Machine-learning estimates, not calculations

formula, method, remark, work of separation [J/m²]
cubic RuAl(110) deposited on hexagonal PtSb(10-11), ML-r2SCAN+rVV10, -, 2.8
δ-Ni2Si(001) deposited on tetragonal TaMoN(001), ML-r2SCAN+rVV10, -, 2.3
bcc Li(111) deposited on fcc Al(111), ML-r2SCAN+rVV10, -, 1.4
Tl(0001)/YAlO3(100), ML-r2SCAN+rVV10, this method failed a lab check: a work of adhesion's change between two substrates, 0.6
AgMg(110)/SrF2(111), ML-r2SCAN+rVV10, this method failed a lab check: a work of adhesion's change between two substrates, 0.4
SiC(110) [F-43m] deposited on tetragonal GeO2(101), ML-r2SCAN+rVV10, -, 3.3
tetragonal TaAs(001) deposited on orthorhombic Mo2C(111), ML-r2SCAN+rVV10, -, 4.6
orthorhombic Cu3Ge(100) deposited on hexagonal La(0001), ML-r2SCAN+rVV10, -, 2.5
P63/mmc Ru(10-11) on I4/mcm V5Si3(110), ML-r2SCAN+rVV10, -, 5.7
fcc Al(100) deposited on hexagonal Sc5Si3(0001), ML-r2SCAN+rVV10, -, 2.5
trigonal Ta2C(0001) deposited on anti-PbCl2-type Cs2S(100), ML-r2SCAN+rVV10, this method failed a lab check: work of separation, 0.6
bcc Nb(111) deposited on cubic TiIr3(111), ML-r2SCAN+rVV10, -, 4.6
I4/mmm Y2BiO2(101) on Cmc21 Si2N2O(110), ML-r2SCAN+rVV10, this method failed a lab check: work of separation, 1.7
orthorhombic Ti9Se2(010) deposited on tetragonal LaOF(100), ML-r2SCAN+rVV10, this method failed a lab check: work of separation, 1.4
rock-salt GdSb(100) deposited on antiperovskite K3AuO(110), ML-r2SCAN+rVV10, this method failed a lab check: work of separation, 1
hexagonal YCu5(11-21) deposited on delafossite CuCrO2(11-20), ML-r2SCAN+rVV10, this method failed a lab check: work of separation, 2.2
rhombohedral PdCoO2(01-12) deposited on cubic ScAl3(110), ML-r2SCAN+rVV10, -, 2.8
cubic Ir(110) deposited on bcc Nb(110), ML-r2SCAN+rVV10, -, 6.5
bcc Na(110) deposited on α-MoGe2(001), ML-r2SCAN+rVV10, -, 1.6
Y(0001)/TiB(210), ML-r2SCAN+rVV10, "this method has passed no lab check, and failed one on pairs that react", 3.1
hexagonal AlN(0001)A deposited on orthorhombic KCuO2(110), ML-r2SCAN+rVV10, -, 1.5
R-3m MgAl2Se4(0001) on F-43m GaAs(100), ML-r2SCAN+rVV10, -, 0.2
Fm-3m Ag(110) on Pnma SrZrO3(001), ML-r2SCAN+rVV10, this method failed a lab check: work of separation, 1
orthorhombic W2C(101) deposited on cubic AcH2(111), ML-r2SCAN+rVV10, -, 2.6